Neural-network predictions for materials that may not exist.

1. IrSr on an a-HfSiO4 substrate, with 7 interfacial O atoms per nm²: ML-DFT (r2SCAN) (remark: a learned potential made the glass; this method failed a lab check) effective work function 3.82 eV
2. crystalline TiVN2 on an a-SiO2 substrate: ML-DFT (r2SCAN) (remark: a learned potential made the glass; this method failed a lab check) effective work function 3.71 eV
3. largely disordered La3Mg on an a-SiO2 substrate: ML-DFT (r2SCAN) (remark: a learned potential made the glass; this method failed a lab check) effective work function 3.09 eV
4. V3La on an a-ZrO2 substrate: ML-DFT (r2SCAN) (remark: a learned potential made the glass; this method failed a lab check) effective work function 3.59 eV
5. Be3Si on an a-SiO2 substrate: ML-DFT (r2SCAN) (remark: a learned potential made the glass; this method failed a lab check) effective work function 3.80 eV
6. Ca3Ni on an a-HfO2 substrate: ML-DFT (r2SCAN) (remark: a learned potential made the glass; this method failed a lab check) effective work function 3.25 eV
7. Zr3Ir on an a-ZrO2 substrate: ML-DFT (r2SCAN) (remark: a learned potential made the glass; this method failed a lab check) effective work function 3.67 eV
8. RuTi on an a-ZrO2 substrate: ML-DFT (r2SCAN) (remark: a learned potential made the glass; this method failed a lab check) effective work function 3.94 eV
9. crystalline NbPd on amorphous HfO2: ML-DFT (r2SCAN) (remark: a learned potential made the glass; this method failed a lab check) effective work function 4.09 eV
10. BeCu on an a-HfO2 substrate: ML-DFT (r2SCAN) (remark: a learned potential made the glass; this method failed a lab check) effective work function 3.67 eV
11. crystalline Ti3Ni on an a-ZrO2 substrate: ML-DFT (r2SCAN) (remark: a learned potential made the glass; this method failed a lab check) effective work function 3.63 eV
12. crystalline Ti3ScC4 on an a-Al2O3 substrate: ML-DFT (r2SCAN) (remark: a learned potential made the glass; this method failed a lab check) effective work function 3.63 eV
13. NiTi on an a-ZrO2 substrate: ML-DFT (r2SCAN) (remark: a learned potential made the glass; this method failed a lab check) effective work function 3.84 eV
14. LuTa on amorphous HfO2: ML-DFT (r2SCAN) (remark: a learned potential made the glass; this method failed a lab check) effective work function 3.33 eV
15. Au3Mo on an a-HfO2 substrate: ML-DFT (r2SCAN) (remark: a learned potential made the glass; this method failed a lab check) effective work function 4.59 eV
16. crystalline AgTi on an a-ZrO2 substrate, with 7 interfacial O atoms per nm²: ML-DFT (r2SCAN) (remark: a learned potential made the glass; this method failed a lab check) effective work function 3.76 eV
17. crystalline HfN on an a-ZrO2 substrate, with 4.5 interfacial O atoms per nm²: ML-DFT (r2SCAN) (remark: a learned potential made the glass; this method failed a lab check) effective work function 3.67 eV
18. IrW on an a-Al2O3 substrate: ML-DFT (r2SCAN) (remark: a learned potential made the glass; this method failed a lab check) effective work function 4.47 eV
19. largely disordered Cd3Ta on an a-Al2O3 substrate: ML-DFT (r2SCAN) (remark: a learned potential made the glass; this method failed a lab check) effective work function 3.89 eV
20. crystalline W3Tc on amorphous SiO2: ML-DFT (r2SCAN) (remark: a learned potential made the glass; this method failed a lab check) effective work function 4.42 eV
21. NiAg on an a-ZrO2 substrate: ML-DFT (r2SCAN) (remark: a learned potential made the glass; this method failed a lab check) effective work function 4.09 eV
22. Rh3Ir on an a-ZrO2 substrate: ML-DFT (r2SCAN) (remark: a learned potential made the glass; this method failed a lab check) effective work function 4.76 eV
23. crystalline W3Tc on an a-ZrO2 substrate: ML-DFT (r2SCAN) (remark: a learned potential made the glass; this method failed a lab check) effective work function 4.06 eV
24. FeNi on an a-ZrO2 substrate: ML-DFT (r2SCAN) (remark: a learned potential made the glass; this method failed a lab check) effective work function 4.34 eV